Neural-network predictions (not first-principles results).

[ML-r²SCAN] Tb(HSO₄)₃·H₂O (space group P1̄): G-modulus = 20 GPa
[ML-r2SCAN with HSE06 band edges] Cr₃Si deposited on 3C-SiC(001) (remark: this method failed a lab check): n-type barrier height = 0.4 eV
[ML-r2SCAN with HSE06's shift] amorphous Hf42Nb30Y18Si10 oxide (remark: a learned potential made the glass; this method failed a lab check): predicted optical band gap (Tauc) = 4.5 eV
[ML-r2SCAN+rVV10] two-layer TaFe₂Te₂ (remark: this method failed a lab check): interlayer separation energy = 0.37 J/m²
[ML-r2SCAN+rVV10] K(110) on Sr-ended SrSnO3(010) (orthorhombic perovskite structure) (remark: this method failed a lab check): work of separation (WoS) = 0.5 J/m²
[ML-r²SCAN] ordered Sn₀.₇₅Ge₀.₂₅O₂ (space group P2), neutral tin monovacancy, μ_Sn at the Sn-rich limit: E_form = 11.3 eV
[ML-HSE06+SOC] InAlAs (In fraction 0.4375)/In₀.₆₂₅Al₀.₁₂₅Ga₀.₂₅As heterostructure (substrate: In₀.₂₅Ga₀.₇₅As(001)) (remark: this method failed a lab check): conduction band lineup (In₀.₆₂₅Al₀.₁₂₅Ga₀.₂₅As measured from In₀.₄₃₇₅Al₀.₅₆₂₅As) = -0.6 eV
[ML-r2SCAN with HSE06 band edges] La₅Si₃ deposited on H-terminated diamond(110) (remark: this method failed a lab check): n-type barrier height = 3.9 eV
[ML-r2SCAN with HSE06 band edges] Mg5Ga2 on GaAs(001) (remark: this method failed a lab check): n-type barrier height = 0.5 eV
[ML-r²SCAN] Fe₂SiAs₈P (space group P1): hole effective mass mp* = 2.6 mₑ
[ML-r2SCAN, quasi-harmonic to first order] SrCaPt₂O₆ (space group Pmc2₁): r²SCAN orientation-averaged coefficient of linear thermal expansion at 300 K = 7 ppm/K
[ML-r2SCAN+rVV10] InP(110) covered by CsPbF₃(110) (remark: this method failed a lab check): work of interfacial separation = 0.6 J/m²
[ML-r²SCAN] W₁₅C₁₆Cr (space group F4̄3m): predicted E_gap = 0.0 eV
[ML-QSGW] Al₂Si₂Se₇ (space group Cmc2₁): predicted E_gap = 3.7 eV
[ML-r2SCAN with HSE06's shift] a-B₀.₉₆Si₀.₀₄O₁.₅₂ (remark: a learned potential made the glass; this method failed a lab check): predicted optical band gap (Tauc) = 8.0 eV
[ML-r²SCAN] amorphous Si68Al24La8 oxide (remark: a learned potential made the glass): energy of formation per atom = -3.0 eV per atom